We used a machine-learned model to estimate what the named method would give for every value below; these are not calculations or measurements. Some random noise has been added.

The surrogate HSE06 functional places the binding energy (cost of moving the two defects far apart, all species neutral) for substitutional Bi on the Sn site next to a single C interstitial in litharge-type SnO at about 0.5 eV.
For W(110) in contact with HfC(001) (rock salt structure) across an interface containing 8.2e14 atoms/cm² of S (remark: this method has passed no lab check, and failed one on pairs that react), the relaxed separation work (lower of the values for leaving the impurity on the film or on the substrate) expected from surrogate r2SCAN+rVV10 is 0.39 J/m2.
If you need the pair binding energy (neutral charge states, negative if unbound) for one Pd atom in an interstitial position and C on a host lattice site side by side in silicon, surrogate HSE06 gives 0.1 eV.
Note that the surrogate r2SCAN segregation energy for the Co_i defect at the Sc5Si3/Si(111) interface (remark: an idealized interface) is -2.4 eV.
The surrogate HSE06 data give the pair dissociation energy (energy needed to split the neutral pair into isolated neutral defects) for the nearest-neighbour pair of substitutional Al on the N site and the V_O defect in Si2N2O (Cmc21) as 2.3 eV.
Estimated relaxed work of separation (impurity left on the energetically preferred surface) for the Al3Sc(111)-on-TiSi2(111) (C54 structure) interface carrying Mg at a coverage of 1/3 ML (remark: this method has passed no lab check, and failed one on pairs that react) (surrogate r2SCAN+rVV10): 1.74 J/m².
Surrogate r2SCAN | the Pb(111)/molybdenum disilicide-type MoSi2(001) interface with 4.9 atoms/nm² of N (remark: not checked against measurements) | work of separation (relaxed separated slabs minus the joined interface, per unit area, with the impurity on its preferred side) | 0.6 J/m2
Surrogate r2SCAN interfacial segregation energy for the Li_i defect at the interface between ZrGe and Si(001) (remark: an idealized interface): -0.9 eV.
Density functional theory with surrogate HSE06 puts the pair binding energy (neutral charge states, negative if unbound) for a defect pair in SiGe with the Pt_Ge substitutional defect next to the Al-on-Si substitution at 0.1 eV.
Density functional theory with surrogate HSE06 puts the binding energy (neutral pair relative to its separate neutral parts, positive if bound) for Mn at an interstitial site as a nearest neighbour of an interstitial S atom in LaAlO3 (R-3c) at 3.7 eV.
Surrogate r2SCAN predicts the best-site segregation energy for amorphous Hf0.7Ga0.3O1.85 on SiGe3(001) with substitutional P on the Si site at the interface (remark: an idealized interface; a learned potential made the glass) to be about -0.7 eV.
The surrogate HSE06 data give the pair binding energy (neutral charge states, negative if unbound) for a complex of an extra Ru atom between lattice sites and a single Nb interstitial at nearest-neighbour separation in LaAlO3 (R-3c) as 1.44 eV.
Our surrogate HSE06 estimate of the pair binding energy (neutral charge states, negative if unbound) for the Ta_i defect and the Pd_i defect in adjacent positions in the germanium lattice is 0.8 eV.
The surrogate HSE06 data give the binding energy of the added interstitial for the defect in silicon made by adding Ta at an interstitial site to the ZnV cluster (remark: all defects neutral) as about 2.9 eV.
The complex binding energy (sum of the two neutral formation energies minus that of the neutral pair) for the 1NN complex of a single Cu atom replacing Sr with the V_Ti defect in SrTiO3, according to surrogate HSE06, is about 1.6 eV.
Note on Cr substituting for Si and a single Li atom replacing Si side by side in 4H-SiC (remark: all defects neutral): defect-defect binding energy with surrogate HSE06 is 1.36 eV.
